Machine-learning estimates, not calculations

compound & symmetry & system & functional & remark & result \\
\hline
anatase TiO2 & - & F on O's site next to Na on Ti's site & estimated HSE06 & shallow levels aren't counted & position of the +2/+1 level above the VBM 0.89 eV \\
bixbyite Y2O3 & - & Zr on the Y sublattice in the first coordination shell of Sr substituting for Y & ML-predicted HSE06 & shallow levels aren't counted & transition level above valence band (-1/-2) 5.59 eV \\
tetragonal SrTiO3 & - & nearest-neighbor pair of an Y_Ti substitution and substitutional Ge on the Sr sublattice & surrogate HSE06 & shallow levels aren't counted & -1/-3 level, VBM-referenced 3.38 eV \\
monoclinic HfO2 & - & Si at a Hf site next to interstitial Fe & estimated HSE06 & shallow levels aren't counted & (-1/-2) level measured from the valence band maximum 5.03 eV \\
C & Fd-3m & As on C's site next to interstitial N & estimated HSE06 & shallow levels aren't counted & ε(+2/+1) referenced to the valence band edge 0.45 eV \\
β-Si3N4 & - & Ga on N's site next to Ga on N's site & estimated HSE06 & shallow levels aren't counted & transition level above valence band (+1/0) 2.18 eV \\
β-Ga2O3 & - & O at an interstitial site adjacent to the Li_i defect & ML-HSE06 & shallow levels aren't counted & (+1/-1) level measured from the valence band maximum 2.61 eV \\
wurtzite AlN & - & Si substituting for N paired with a vacant Al site & surrogate HSE06 & shallow levels aren't counted & ε(+2/+1) above the valence band maximum 2.44 eV \\
α-quartz SiO2 & - & 1NN complex of Al at a site normally held by Si with the V_Si defect & surrogate HSE06 & shallow levels aren't counted & 0/-1 level relative to the VBM 2.16 eV \\
4H-SiC & - & Ag on C's site next to In on Si's site & estimated HSE06 & shallow levels aren't counted & -1/-2 level, VBM-referenced 2.01 eV \\
zinc-blende InP & - & Mg_In-Ni_i complex & estimated HSE06 & shallow levels aren't counted & transition level above valence band (+1/0) 0.65 eV \\
wurtzite BeO & - & La at a Be site next to Se substituting for O & ML-HSE06 & shallow levels aren't counted & transition level for +3/+2 relative to the VBM 0.71 eV \\
2H-MoS2 & P63/mmc & Be atom occupying a Mo site beside As replacing a S atom & estimated HSE06 & shallow levels aren't counted & position of the -2/-3 level above the VBM 1.2 eV \\
cubic BAs & F-43m & Be_B-Mn_i complex & surrogate HSE06 & shallow levels aren't counted & transition level above valence band (0/-1) 1.82 eV \\
rutile SnO2 & P42/mnm & Si on the Sn sublattice with Li substituting for Sn as its nearest neighbour & ML-HSE06 & shallow levels aren't counted & thermodynamic +1/0 level above the valence band 0.69 eV \\
α-Al2O3 & - & nearest-neighbor pair of a vacant Al site and I in place of one O atom & ML-estimated HSE06 & shallow levels aren't counted & ε(+2/+1) above the valence band maximum 1.23 eV \\